Formula, Space group, System, Method, Remark, Result
silicon carbide (SiC), "R3m, rhombohedral", carbon self-interstitial (C_i), ML-r2SCAN with HSE06 band edges, further charges may be stable, (-/0) CTL above the VBM 2.54 eV
"cubic GaSb(110)/cubic CdTe(111)A stack, coincidence cell 2", -, -, ML-r2SCAN+rVV10, this method failed a lab check, ideal work of separation (W_sep) 0.52 J/m2
amorphous Zr0.73Al0.14B0.13O1.87, -, -, ML-r2SCAN meta-GGA, a learned potential made the glass, static k value 19.3
"amorphous aluminum barium strontium calcium oxynitride (Ba/(Al+Ba+Sr+Ca) = 0.1, Sr/(Al+Ba+Sr+Ca) = 0.08, Ca/(Al+Ba+Sr+Ca) = 0.03, N/(N+O) = 0.29)", -, -, ML-r2SCAN meta-GGA, a learned potential made the glass, static k value 10.4
Zn2Al3, "C2/m, monoclinic", -, ML-r2SCAN meta-GGA, -, plasma frequency ωp 9.88 eV
Na2CuFeO4, P2/m, (111) surface, ML-r2SCAN+U, -, valence band maximum below the vacuum level 4.68 eV
"GaAsSb (Sb fraction 0.625)/AlAs heterostructure, strained to InP (001)", -, -, ML-HSE06 + spin-orbit coupling, this method failed a lab check, conduction band lineup (AlAs measured from GaAs0.375Sb0.625) 0.02 eV
Ag2WO4, I-42m, Eu on W's site, ML-HSE06 hybrid DFT, further charges may be stable, (-/0) CTL above the VBM 0.92 eV
Ga2Al3As5, "Cmc21, orthorhombic", -, ML-r2SCANh, -, electronic contribution to the dielectric constant 8.9
tin monoselenide (SnSe), "Pnma, orthorhombic", "(110)-oriented surface, from the bulk band edges", ML-r2SCAN+rVV10, -, valence band maximum below the vacuum level 4.89 eV
Ga2SiSe, "I-42d, tetragonal", -, "ML-HSE06 with spin-orbit coupling where it matters, averaged at 300 K, over all directions", -, avg. mh* at the HSE06 level 0.48 m₀
"Ba0.5Sr0.5Zr0.25Hf0.75O3/LaGa0.75In0.25O3 heterostructure, strained to BaTiO3 (001)", -, -, an ML model of a dielectric-dependent hybrid + spin-orbit coupling, this method failed a lab check, valence band lineup (Ba0.5Sr0.5Zr0.25Hf0.75O3 measured from LaGa0.75In0.25O3) -0.42 eV
FrErTe2, "R-3m, rhombohedral", -, ML-r2SCAN+rVV10, without LO-TO splitting, highest-frequency Γ mode without LO–TO splitting 146 1/cm
"In0.6875Al0.3125As0.75P0.25/In0.6875Ga0.3125As0.5P0.5 heterostructure, strained to GaAs (001)", -, -, ML-HSE06 + spin-orbit coupling, this method failed a lab check, conduction band lineup (In0.6875Ga0.3125As0.5P0.5 measured from In0.6875Al0.3125As0.75P0.25) -0.23 eV
"crystalline Ti3TaC4/HfO2, with 2 O/nm² at the interface", -, -, ML-r2SCAN meta-GGA, a learned potential made the glass, unrelaxed W_sep 3.18 J/m2
Ca2PdB10, "Pbam, orthorhombic", -, ML-r2SCAN meta-GGA, -, formation energy per atom -0.44 eV per atom
HgCd2S3, "Cc, monoclinic", gallium on the cadmium site (GaCd), ML-r2SCAN+rVV10 with HSE06 band edges, further charges may be stable, (0/+) CTL above the VBM 1.50 eV
InAlSnO5, Pnnm, -, ML-HSE06 hybrid DFT, -, estimated Eg 3.63 eV
CuGaPtO2(PO4), "Cc, monoclinic", (110)-oriented surface, ML-r2SCAN meta-GGA, -, surface energy σ 0.86 J/m2
BAl4Bi3O12, P-1, -, ML-r2SCAN meta-GGA, -, estimated Eg 3.40 eV
Cd2Sb2O4IBr (20-1), "Pm, monoclinic", -, ML-r2SCAN+rVV10, -, valence band maximum below the vacuum level 6.19 eV
ZrCuMg, "Cmcm, orthorhombic", -, ML-r2SCAN meta-GGA, -, estimated Eg 0.00 eV
NbB2–O-terminated diamond(111) interface, -, -, ML-r2SCAN meta-GGA, -, interface energy per unit area -4.69 J/m2
"InAs/AlGaSb (Al fraction 0.5625) heterostructure, strained to AlAs (001)", -, -, ML-HSE06 + spin-orbit coupling, this method failed a lab check, valence band lineup (InAs measured from Al0.5625Ga0.4375Sb) -0.55 eV
Li2Zr6Nb3V6O6 (001), "C2/m, monoclinic", -, ML-r2SCAN meta-GGA, -, work function 2.26 eV
NaCO2, "R-3m, rhombohedral", -, ML-r2SCAN meta-GGA, -, static dielectric constant κ 5.05
monolayer BiOI on NiSi2(111), -, -, ML-r2SCAN+rVV10 with HSE06 band edges, this method failed a lab check, electron barrier height -0.25 eV
PbGeSe2, "R3m, rhombohedral", -, ML-r2SCAN+rVV10, -, formation energy per atom -0.37 eV per atom
Sr3Fe2O6, "I4/mmm, tetragonal", "neutral iron vacancy (VFe), Fe-rich", ML-r2SCAN meta-GGA, -, formation energy 6.13 eV
Rb4Lu2U3CdMoO18, "Pmna, orthorhombic", -, ML-r2SCAN meta-GGA, -, modulus of elasticity in shear 46.9 GPa
RbBSe3, "P1, triclinic", -, ML-HSE06 hybrid DFT, without LO-TO splitting, highest-frequency Γ mode without LO–TO splitting 683 1/cm
ScMoFeRh3Ga2, Cmme, -, ML-DFT (PBEsol), -, estimated Eg 0.00 eV